## amorphous Si0.8Ta0.2O1.55N0.36
ML-r2SCAN with HSE06's shift results
remark: a learned potential made the glass; this method failed a lab check
estimated E_Tauc: 4.20 eV

## amorphous Si0.78Y0.22O1.11N0.52
ML-r2SCAN with HSE06's shift results
remark: a learned potential made the glass; this method failed a lab check
estimated E_Tauc: 5.05 eV

## amorphous Ta2O5-HfO2-TiO2 (30.4 mol% HfO2 and 24.6 mol% TiO2, balance Ta2O5)
ML-r2SCAN with HSE06's shift results
remark: a learned potential made the glass; this method failed a lab check
estimated E_Tauc: 4.46 eV

## amorphous SiO2-CaO-B2O3-Ga2O3 (36.1 mol% CaO, 6.6 mol% B2O3 and 2.7 mol% Ga2O3, balance SiO2)
ML-r2SCAN with HSE06's shift results
remark: a learned potential made the glass; this method failed a lab check
estimated E_Tauc: 6.25 eV

## amorphous Al2O3-B2O3-Ta2O5 (22 mol% B2O3 and 9 mol% Ta2O5, balance Al2O3)
ML-r2SCAN with HSE06's shift results
remark: a learned potential made the glass; this method failed a lab check
estimated E_Tauc: 5.35 eV

## amorphous Si0.65B0.28Zr0.07O1.28N0.38
ML-r2SCAN with HSE06's shift results
remark: a learned potential made the glass; this method failed a lab check
estimated E_Tauc: 4.75 eV

## amorphous ZrO2-HfO2-Nb2O5 (26 mol% HfO2 and 4.2 mol% Nb2O5, balance ZrO2)
ML-r2SCAN with HSE06's shift results
remark: a learned potential made the glass; this method failed a lab check
estimated E_Tauc: 4.64 eV

## amorphous Si76Zr24 oxynitride with 5% N
ML-r2SCAN with HSE06's shift results
remark: a learned potential made the glass; this method failed a lab check
estimated E_Tauc: 5.34 eV

## amorphous Se34Ge28Si27Sb11
ML-r2SCAN with HSE06's shift results
remark: a learned potential made the glass; this method failed a lab check
estimated E_Tauc: 0.86 eV

## amorphous SiO2-B2O3-P2O5 (21.6 mol% B2O3 and 9.2 mol% P2O5, balance SiO2)
ML-r2SCAN with HSE06's shift results
remark: a learned potential made the glass; this method failed a lab check
estimated E_Tauc: 7.98 eV

## amorphous S69As20Te11
ML-r2SCAN with HSE06's shift results
remark: a learned potential made the glass; this method failed a lab check
estimated E_Tauc: 1.58 eV

## amorphous S36Ge29As21Si14
ML-r2SCAN with HSE06's shift results
remark: a learned potential made the glass; this method failed a lab check
estimated E_Tauc: 1.05 eV

## amorphous HfO2-Al2O3-Sc2O3-Nb2O5 (14.3 mol% Al2O3, 12.2 mol% Sc2O3 and 9.5 mol% Nb2O5, balance HfO2)
ML-r2SCAN with HSE06's shift results
remark: a learned potential made the glass; this method failed a lab check
estimated E_Tauc: 4.52 eV

## amorphous Cu72Ti28 oxynitride with 5% N
ML-r2SCAN with HSE06's shift results
remark: a learned potential made the glass; this method failed a lab check
estimated E_Tauc: 3.41 eV

## amorphous Se59Si20Sb16Ge5
ML-r2SCAN with HSE06's shift results
remark: a learned potential made the glass; this method failed a lab check
estimated E_Tauc: 1.65 eV

## amorphous Si71Al15Zr11Mg3 oxynitride with 50% N
ML-r2SCAN with HSE06's shift results
remark: a learned potential made the glass; this method failed a lab check
estimated E_Tauc: 3.87 eV

## amorphous Zr88Ba12 oxide
ML-r2SCAN with HSE06's shift results
remark: a learned potential made the glass; this method failed a lab check
estimated E_Tauc: 5.16 eV

## amorphous Si35La33Hf32 oxide
ML-r2SCAN with HSE06's shift results
remark: a learned potential made the glass; this method failed a lab check
estimated E_Tauc: 5.97 eV

## amorphous SiO2-SnO2-ZrO2 (41 mol% SnO2 and 12 mol% ZrO2, balance SiO2)
ML-r2SCAN with HSE06's shift results
remark: a learned potential made the glass; this method failed a lab check
estimated E_Tauc: 4.01 eV

## amorphous Ni46Hf40Al14 oxynitride with 17% N
ML-r2SCAN with HSE06's shift results
remark: a learned potential made the glass; this method failed a lab check
estimated E_Tauc: 3.77 eV

## amorphous Al0.83W0.17O1.34N0.27
ML-r2SCAN with HSE06's shift results
remark: a learned potential made the glass; this method failed a lab check
estimated E_Tauc: 4.00 eV

## amorphous Hf44Al37Ti19 oxide
ML-r2SCAN with HSE06's shift results
remark: a learned potential made the glass; this method failed a lab check
estimated E_Tauc: 4.31 eV

## amorphous AlO1.21N0.2
ML-r2SCAN with HSE06's shift results
remark: a learned potential made the glass; this method failed a lab check
estimated E_Tauc: 4.94 eV

## amorphous In55Si27W10Ga8 oxide
ML-r2SCAN with HSE06's shift results
remark: a learned potential made the glass; this method failed a lab check
estimated E_Tauc: 3.64 eV

## amorphous H56Si28Ba16 oxide
ML-r2SCAN with HSE06's shift results
remark: a learned potential made the glass; this method failed a lab check
estimated E_Tauc: 6.27 eV

## amorphous Si0.7Al0.13B0.09Zr0.08O0.85N0.69
ML-r2SCAN with HSE06's shift results
remark: a learned potential made the glass; this method failed a lab check
estimated E_Tauc: 4.01 eV

## amorphous SiO2-La2O3-GeO2 (29.3 mol% GeO2 and 22 mol% La2O3, balance SiO2)
ML-r2SCAN with HSE06's shift results
remark: a learned potential made the glass; this method failed a lab check
estimated E_Tauc: 5.94 eV

## amorphous Si51Ca21B16Ta12 oxide
ML-r2SCAN with HSE06's shift results
remark: a learned potential made the glass; this method failed a lab check
estimated E_Tauc: 5.60 eV

## amorphous Sb32Ga19Se43Te6
ML-r2SCAN with HSE06's shift results
remark: a learned potential made the glass; this method failed a lab check
estimated E_Tauc: 0.93 eV

## amorphous TiO2-HfO2-MgO (25 mol% HfO2 and 16 mol% MgO, balance TiO2)
ML-r2SCAN with HSE06's shift results
remark: a learned potential made the glass; this method failed a lab check
estimated E_Tauc: 4.19 eV

## amorphous Ag58Sb26As16
ML-r2SCAN with HSE06's shift results
remark: a learned potential made the glass; this method failed a lab check
estimated E_Tauc: 0.89 eV

## amorphous Si60Li40 oxide
ML-r2SCAN with HSE06's shift results
remark: a learned potential made the glass; this method failed a lab check
estimated E_Tauc: 6.68 eV